Machine-learning estimates, not calculations

P4/nmm BaZrN₂(001) deposited on Fd3̄m Co₃O₄(100) by ML-predicted r2SCAN+rVV10 => interface separation energy 2.87 J/m^2
Fm3̄m Co₂FeAl(110) deposited on I4/mmm VNi₃(101) by ML-predicted r2SCAN+rVV10 => interface separation energy 4.85 J/m^2
P63/m Nb3Se4(10-10) on P4132 Ta3Al2C(100) by ML-predicted r2SCAN+rVV10 => interface separation energy 2.34 J/m^2
Pa3̄ PdAs₂(110) deposited on I4̄3d Y₂C₃(110) by ML-predicted r2SCAN+rVV10 => interface separation energy 2.38 J/m^2
I4/mcm Ta2Ni(110) on Fm-3m InTe(111) by ML-predicted r2SCAN+rVV10 => interface separation energy 2.75 J/m^2
P63/mmc Co(0001) on Pm-3m SmRh(111) by ML-predicted r2SCAN+rVV10 => interface separation energy 3.26 J/m^2
P4/mmm K₂PtCl₄(201) deposited on P3̄m1 SrMg₂As₂(101̄1) by ML-predicted r2SCAN+rVV10 => interface separation energy 0.29 J/m^2
P6₃/mmc K₃Sb(101̄1) deposited on Pnma GeSe(100) by ML-predicted r2SCAN+rVV10 => interface separation energy 0.55 J/m^2
C2/m Pt₃Si(110) deposited on C2 Ni₅Ge₃(100) by ML-predicted r2SCAN+rVV10 => interface separation energy 3.34 J/m^2
P63/mmc NbSe2(0001) on Pnma Ru2Si(001) by ML-predicted r2SCAN+rVV10 => interface separation energy 1.54 J/m^2
I4/mmm TiGa₃(101) deposited on P2₁2₁2₁ BaGeO₃(001) by ML-predicted r2SCAN+rVV10 (remark: this method failed a lab check: work of separation) => interface separation energy 0.75 J/m^2
Pm3̄m YbIn(111) deposited on Cmcm ScSi(010) by ML-predicted r2SCAN+rVV10 => interface separation energy 1.82 J/m^2
R-3m Bi(0001) on P63/m Si3N4(0001) by ML-predicted r2SCAN+rVV10 (remark: this method failed a lab check: work of separation) => interface separation energy 1.02 J/m^2
Fm-3m ThSe(100) on P63mc InN(11-20) by ML-predicted r2SCAN+rVV10 (remark: this method failed a lab check: work of separation) => interface separation energy 2.57 J/m^2
Pm3̄m PrB₆(111) deposited on P4/mmm Ba₂Nb₅O₉(001) by ML-predicted r2SCAN+rVV10 => interface separation energy 1.13 J/m^2
Pnma PtSi(011) on C2/c Ta2O5(111) by ML-predicted r2SCAN+rVV10 (remark: this method failed a lab check: work of separation) => interface separation energy 1.24 J/m^2
Pm3̄m CoGa(110) deposited on Fm3̄m MgSe(100) by ML-predicted r2SCAN+rVV10 (remark: this method failed a lab check: work of separation) => interface separation energy 0.71 J/m^2
Pnma SrRuO3(010) on I4/mcm W2B(001) by ML-predicted r2SCAN+rVV10 => interface separation energy 5.46 J/m^2
Cmcm Nb₂B₃(010) deposited on P6₃/mcm Zr₅Ge₃(101̄0) by ML-predicted r2SCAN+rVV10 => interface separation energy 3.98 J/m^2
Fm-3m LaTe(100) on P63/mmc NiSb(0001) by ML-predicted r2SCAN+rVV10 => interface separation energy 2.11 J/m^2
Pm-3m MgPd(110) on Im-3m Ra(110) by ML-predicted r2SCAN+rVV10 => interface separation energy 1.43 J/m^2
BeO(101̄0) covered by Ce(001) by ML-predicted r2SCAN+rVV10 (remark: this method failed a lab check: a work of adhesion's change between two substrates) => work of interfacial separation per unit area 0.89 J/m^2
P4/mmm BaNb₄O₆(001) deposited on I4/mcm Ba₃TiS₅(001) by ML-predicted r2SCAN+rVV10 (remark: this method failed a lab check: work of separation) => interface separation energy 0.92 J/m^2
MgAl₂O₄(001) covered by Rh(001) by ML-predicted r2SCAN+rVV10 (remark: this method failed a lab check: a work of adhesion's change between two substrates) => work of interfacial separation per unit area 1.21 J/m^2